According to ML-r2SCAN, Zr₄In (space group Ibam) has a reflectance at a wavelength of 633 nm of 57 %.